Values estimated by a neural network for possibly hypothetical materials:

We ran ML-r²SCAN on Ca8Ga3Sn2S3 in F-43m, No. 216 and found that its compression modulus is 44.0 GPa.

We ran an ML model of the study of adsorption in HSE06+D4 (starting from r²SCAN's structures) on Sr4MgZn(312) in P4/mmm, No. 123 and found that its O adsorption energy (HSE06+D4) is -2.61 eV.

We ran ML-r²SCAN on LaNbBiO in Pm-3m, No. 221 and found that its compression modulus is 101 GPa.

We ran ML-r²SCAN+U on GaSeO3 in R3c, No. 161 and found that its compression modulus is 85 GPa.

We ran ML-r²SCAN+rVV10 on BaMgSnS4(010) in Fdd2, No. 43 (from the bulk band edges) and found that its VBM depth below vacuum is 6.31 eV.

When amorphous Ho0.8Si0.2Te1.37N0.15 on GaN is calculated with ML-r²SCAN with hybrid band edges (remark: a learned potential made the glass; this method failed a lab check; 4f levels left out), the electron barrier height is 1.00 eV.

We ran ML-r²SCAN on a neutral vacant nitrogen site in SiWN2 in P21/m, No. 11 (under nitrogen-rich conditions) and found that its defect formation energy is 2.97 eV.

When amorphous Hf77Nb18Bi5 oxide is calculated with ML-r²SCAN+rVV10 (remark: a learned potential made the glass), the Young's modulus of elasticity is 132 GPa.